1. CaAg2In2 (I4/mmm, no. 139): ML-r2SCAN shear modulus 13.7 GPa
2. CuCr2O7·2H2O (P2_1/c, no. 14): ML-r2SCAN+U+rVV10 shear modulus 18.9 GPa
3. ScGaSiO5 (P2_1/c, no. 14): ML-r2SCAN shear modulus 70 GPa
4. MgC2N3 (Pmmm, no. 47): ML-r2SCAN shear modulus 29.6 GPa
5. InTe2 (P-3m1, no. 164): ML-r2SCAN shear modulus 9.3 GPa
6. Y4Zn28In14Ag7Sn21B (P3m1): ML-r2SCAN shear modulus 27.8 GPa
7. CaLa20In3Pd16 (P4/mmm, no. 123): ML-r2SCAN shear modulus 18.8 GPa
8. Al2H4O2SeS (Pc, no. 7): ML-r2SCAN+D4 shear modulus 22.4 GPa
9. BaLaSc3RuSn2 (Pnma, no. 62): ML-r2SCAN shear modulus 27.8 GPa
10. Mg4O3 (Pm-3m, no. 221): ML-r2SCAN+rVV10 shear modulus 64 GPa
11. NiTi4N3 (P63/mmc): ML-LDA shear modulus 121 GPa
12. Hf2GaC (R-3m, no. 166): ML-PBEsol shear modulus 101 GPa